Output of a DFT surrogate for real and hypothetical materials (not first-principles results).

1. double perovskite La2MgTiO6, Ti antisite on the Mg site (Ti_Mg): ML-r²SCAN with HSE06 band edges (remark: further charges may be stable) (0/+) CTL above the VBM 4.2 eV
2. Ba3In2O6 (I4/mmm), F-for-O substitution (F_O): ML-HSE (remark: further charges may be stable) (0/+) CTL above the VBM 2.1 eV
3. MnWO4 (C2/m), F on O's site: ML-r²SCAN with HSE06 band edges (remark: further charges may be stable) (0/+) CTL above the VBM 2.6 eV
4. LiBeP (Pnma), native P interstitial (P_i): ML-HSE (remark: further charges may be stable) (0/+) CTL above the VBM 0.6 eV
5. NaNiSe (I4/mmm), Ni on Na's site: ML-r²SCAN with HSE06 band edges (remark: further charges may be stable) (0/+) CTL above the VBM 0.5 eV
6. K2PbZrS4 (P2/m), Cl-for-S substitution (Cl_S): ML-r²SCAN+rVV10 with HSE06 band edges (remark: further charges may be stable) (0/+) CTL above the VBM 1.2 eV
7. Sr2ZnO3 (Cmc21), Al-for-Zn substitution (Al_Zn): ML-DD-RSH-CAM (remark: further charges may be stable) (0/+) CTL above the VBM 5.4 eV
8. MgF2 (Fm-3m), Al-for-Mg substitution (Al_Mg): ML-DD-RSH-CAM (remark: further charges may be stable) (0/+) CTL above the VBM 9.0 eV
9. Sn(SeO3)2 (Pa-3), interstitial H atom (H_i): ML-HSE (remark: further charges may be stable) (0/+) CTL above the VBM 3.3 eV
10. CsNaMg2Sb2 (P4mm), Sb vacancy (V_Sb): ML-DD-RSH-CAM (remark: further charges may be stable) (0/+) CTL above the VBM 1.6 eV
11. cubic RuTe2, interstitial H atom (H_i): ML-HSE (remark: further charges may be stable) (0/+) CTL above the VBM 0.8 eV
12. Zr2Pt2GaSb (I-42d), Te-for-Sb substitution (Te_Sb): ML-HSE (remark: further charges may be stable) (0/+) CTL above the VBM 1.4 eV
13. SnS2 (Ibam), Al on Sn's site: ML-r²SCAN+rVV10 with HSE06 band edges (remark: further charges may be stable) (0/+) CTL above the VBM 0.5 eV
14. Cs4Ba3Cl10 (Cmce), interstitial H: ML-r²SCAN with HSE06 band edges (remark: further charges may be stable) (0/+) CTL above the VBM 3.6 eV
15. Cd4BeS5 (I-4), F-for-S substitution (F_S): ML-HSE (remark: further charges may be stable) (0/+) CTL above the VBM 2.3 eV
16. ScAgSe2 (C2), Sc antisite on the Ag site (Sc_Ag): ML-HSE (remark: further charges may be stable) (0/+) CTL above the VBM 1.3 eV
17. SrCO3 (Pmmn), N on O's site: ML-r²SCAN with HSE06 band edges (remark: further charges may be stable) (0/+) CTL above the VBM 0.7 eV
18. MgSO3 (P21/m), Ga-for-Mg substitution (Ga_Mg): ML-r²SCAN with HSE06 band edges (remark: further charges may be stable) (0/+) CTL above the VBM 3.3 eV
19. Lu3SbO7 (Cmcm), native Sb interstitial (Sb_i): ML-HSE (remark: further charges may be stable) (0/+) CTL above the VBM 3.7 eV
20. Sr2ZnS3 (Pnma), native S interstitial (S_i): ML-r²SCAN with HSE06 band edges (remark: further charges may be stable) (0/+) CTL above the VBM 0.5 eV
21. Tl2ThTe3 (Pna21), native Tl interstitial (Tl_i): ML-r²SCAN with HSE06 band edges (remark: further charges may be stable) (0/+) CTL above the VBM 1.4 eV
22. B15AsSe16 (Cm), interstitial Se: ML-DD-RSH-CAM (remark: further charges may be stable) (0/+) CTL above the VBM 0.4 eV
23. SrCa3Ge2 (Pmc21), Sb-for-Ge substitution (Sb_Ge): ML-HSE (remark: further charges may be stable) (0/+) CTL above the VBM 0.8 eV
24. SrMoO4 (I41/a), Ni-for-Mo substitution (Ni_Mo): ML-DD-RSH-CAM (remark: further charges may be stable) (0/+) CTL above the VBM 2.2 eV
25. MgTe (P63/mmc), V on Mg's site: ML-HSE (remark: further charges may be stable) (0/+) CTL above the VBM 0.2 eV
26. La2InN3 (C2/c), N vacancy (V_N): ML-r²SCAN with HSE06 band edges (remark: further charges may be stable) (0/+) CTL above the VBM 2.2 eV
27. NaInSnO4 (Pmc21), native O interstitial (O_i): ML-r²SCAN with HSE06 band edges (remark: further charges may be stable) (0/+) CTL above the VBM 1.2 eV
28. Ba3V2O8 (R-3m), Mo-for-vanadium substitution (Mo_V): ML-DD-RSH-CAM (remark: further charges may be stable) (0/+) CTL above the VBM 5.2 eV
29. Zn3Cr2O9 (P21/m), Al-for-Zn substitution (Al_Zn): ML-r²SCAN with HSE06 band edges (remark: further charges may be stable) (0/+) CTL above the VBM 2.4 eV
30. BeCdGe2P4 (I-4), vanadium-for-Be substitution: ML-HSE (remark: further charges may be stable) (0/+) CTL above the VBM 0.9 eV
31. FeSbSe (P21/c), F-for-Se substitution (F_Se): ML-r²SCAN with HSE06 band edges (remark: further charges may be stable) (0/+) CTL above the VBM 0.4 eV
32. Mg4Se3S (R3m), native Se interstitial (Se_i): ML-r²SCAN with HSE06 band edges (remark: further charges may be stable) (0/+) CTL above the VBM 0.6 eV